# Values estimated by a neural network for materials that may not exist

Compound; Space group; Functional; Electronic part of the relative permittivity (εel)
Ba6PtRu2O12Br2; P-3m1, No. 164; ML-HSE06; 3.89
Bi2MnTe4 (manganese bismuth telluride); C2/m, No. 12; ML-r²SCAN and r²SCAN+rVV10; 17.3